Throughout this document, values are a machine-learned model's estimates of what the named functional would produce, not calculations or measurements. Some random noise has been added.

The binding energy (separated minus paired, all defects neutral) for one Zn atom in an interstitial position as a nearest neighbour of a single Co atom replacing Be in BeO, according to ML-HSE06, is 2.1 eV.
Using ML-HSE06, we find that the defect-defect binding energy for Cl at an interstitial site directly beside interstitial Cr in bulk 2H-WSe2 (remark: all defects neutral) is about 1.2 eV.
With ML-HSE06, the neutral complex binding energy for H on the Se sublattice and substitutional Be on the Mo site in adjacent positions in the monolayer MoSe2 lattice is 1.2 eV.
Using ML-HSE06, we find that the pairwise binding energy for the first-neighbour pair formed by a single Bi atom replacing S and one As atom in place of a host Mo atom in bulk 2H-MoS2 (remark: all defects neutral) is about 0.7 eV.
The ML-HSE06 prediction for the defect binding energy (pair and separate parts all uncharged, positive means bound) of ZnO with the Sb_O substitutional defect sitting right next to an extra Zn atom between lattice sites is 1.8 eV.
Within ML-HSE06, the pairing energy (isolated neutral defects minus neutral pair, positive if bound) for interstitial Zr adjacent to Cl occupying one C site in 4H-SiC comes to about 1.6 eV.
Note on substitutional Cl on the O site paired with one Si atom in place of a host O atom at nearest-neighbour distance in β-Ga2O3: binding energy (neutral pair relative to its separate neutral parts, positive if bound) with ML-HSE06 is about 0.1 eV.
Checked the ML-HSE06 defect-defect binding energy for an extra Hf atom between lattice sites in the first coordination shell of Ca at a site normally held by Cu in cuprite Cu2O (remark: all defects neutral) and got about 1.5 eV.
Density functional theory with ML-HSE06 puts the pair stabilization energy (energy saved by combining two neutral defects into a neutral complex) for Cl on the N sublattice adjacent to the Cr-on-B substitution in BN (F-43m) at 0.4 eV.
If ML-HSE06 is used for the nearest-neighbour configuration of one Cu atom in place of a host Al atom and the C_i defect in α-Al2O3, the resulting neutral complex binding energy is 2.93 eV.
